Predictions of a model fitted to DFT for known or invented materials

Calculations on a La3In/4H-SiC(000-1) Schottky junction with ML-r²SCAN yield a γ_int of 1.14 J/m².

Calculations on a Pt7Cu/InAlAs2(001) Schottky junction with ML-r²SCAN yield a γ_int of -0.41 J/m².

With ML-r²SCAN, we obtain for an YRh5/H-terminated diamond(001) Schottky junction a γ_int of 1.36 J/m².

Calculations on CoGa3 on H-terminated diamond(001) with ML-r²SCAN yield a γ_int of 1.18 J/m².

With ML-r²SCAN, we obtain for a MgIn/6H-SiC(000-1) Schottky junction a γ_int of 1.46 J/m².

Calculations on a LaPd3/InAlP2(110) Schottky junction with ML-r²SCAN yield a γ_int of 0.00 J/m².

With ML-r²SCAN, we obtain for an IrO2/AlAs(110) Schottky junction a γ_int of -5.03 J/m².

Calculations on a PdCu/Ga2AsSb(110) Schottky junction with ML-r²SCAN yield a γ_int of -0.23 J/m².

Calculations on Au2Bi on c-BN(001) with ML-r²SCAN yield a γ_int of 4.80 J/m².

With ML-r²SCAN, we obtain for a V3Ge/Si(111) Schottky junction, with Au segregated at the interface a γ_int of 0.45 J/m².

Calculations on CoSi2 on InP(110) with ML-r²SCAN yield a γ_int of 1.49 J/m².

With ML-r²SCAN, we obtain for Zr2Ni on InGaAs2(110) a γ_int of -0.53 J/m².

With ML-r²SCAN, we obtain for an Yb3Ge5/H-terminated diamond(110) Schottky junction a γ_int of 0.31 J/m².

Calculations on Ta3Sn on Si(001), with segregated Be with ML-r²SCAN yield a γ_int of 0.78 J/m².

Calculations on a LaB6/GaN(10-10) Schottky junction with ML-r²SCAN yield a γ_int of 1.86 J/m².

Calculations on a ScZn/AlGaAs2(110) Schottky junction with ML-r²SCAN yield a γ_int of -0.52 J/m².

With ML-r²SCAN, we obtain for TaIr on AlGaN2(0001) a γ_int of 1.55 J/m².

Calculations on a TiIr3/AlN(10-10) Schottky junction with ML-r²SCAN yield a γ_int of 2.38 J/m².

With ML-r²SCAN, we obtain for HfGa3 on InGaAs2(110) a γ_int of 0.90 J/m².

Calculations on a CoSi/ZnO(000-1) Schottky junction with ML-r²SCAN yield a γ_int of 0.42 J/m².

Calculations on TiSe on SiGe(110) with ML-r²SCAN yield a γ_int of 1.07 J/m².

With ML-r²SCAN, we obtain for a TiGa3/AlGaAs2(001) Schottky junction a γ_int of 0.97 J/m².

With ML-r²SCAN, we obtain for Zn on AlGaN2(000-1) a γ_int of 1.44 J/m².

Calculations on a PtPb4/CdS(0001) Schottky junction with ML-r²SCAN yield a γ_int of 0.34 J/m².